- FrKCdH₄ in No. 63: ML-HSE predicted least direct gap 4.01 eV
- Ag2H2Se in C2/c: ML-r²SCAN predicted least direct gap 1.18 eV
- Cr₃Y(BO₃)₄ in No. 5: ML-r2SCAN+U predicted least direct gap 3.04 eV
- Y₄ScNb₉VGaO₂₅ in No. 2: ML-HSE predicted least direct gap 1.52 eV
- C₁₇H₁₅FO₃Mo in No. 2: ML-r2SCAN+rVV10 predicted least direct gap 2.54 eV
- BeN2 in I4122: ML-HSE predicted least direct gap 3.28 eV
- C₁₃H₁₃ClN₄O₆ in No. 2: ML-HSE predicted least direct gap 3.10 eV
- Ba₆Mg₃Ag₃WO₁₅ in No. 2: ML-r²SCAN predicted least direct gap 0.41 eV